# A fitted model's guesses for materials that may not exist

## 53B2O3–47Al2O3 glass (mol%)
ML-r2SCAN+rVV10 results
remark: a learned potential made the glass
energy of formation from the elements: -2.83 eV/atom

## glassy W79Zr15Ta6
ML-r2SCAN results
remark: a learned potential made the glass
energy of formation from the elements: 0.36 eV/atom

## 89.8SiO2–8.2TiO2–2Nb2O5 glass (mol%)
ML-r2SCAN+rVV10 results
remark: a learned potential made the glass
energy of formation from the elements: -2.99 eV/atom

## amorphous Ge19As18Se63
ML-r2SCAN+rVV10 results
remark: a learned potential made the glass
energy of formation from the elements: -0.13 eV/atom

## 68.6ZnO–16.3In2O3–15.1SnO2 glass (mol%)
ML-r2SCAN+rVV10 results
remark: a learned potential made the glass
energy of formation from the elements: -1.65 eV/atom

## 70.1SiO2–19.5B2O3–10.4Ta2O5 glass (mol%)
ML-r2SCAN+rVV10 results
remark: a learned potential made the glass
energy of formation from the elements: -2.85 eV/atom

## 67SnO2–24.9ZnO–8.1Ga2O3 glass (mol%)
ML-r2SCAN+rVV10 results
remark: a learned potential made the glass
energy of formation from the elements: -1.75 eV/atom

## amorphous W23Te63Se14
ML-r2SCAN+rVV10 results
remark: a learned potential made the glass
energy of formation from the elements: -0.12 eV/atom

## amorphous Ta86Fe14 oxide
ML-r2SCAN+rVV10 results
remark: a learned potential made the glass
energy of formation from the elements: -2.95 eV/atom

## H37Si37N26 glass (mass density 2.219 g cm⁻³)
ML-r2SCAN+rVV10 results
remark: a learned potential made the glass
energy of formation from the elements: -0.44 eV/atom

## glassy Fe50B31Co19
ML-r2SCAN results
remark: a learned potential made the glass
energy of formation from the elements: -0.03 eV/atom

## 84SnO2–6.4In2O3–6.4WO3–3.2ZnO glass (mol%)
ML-r2SCAN+rVV10 results
remark: a learned potential made the glass
energy of formation from the elements: -1.77 eV/atom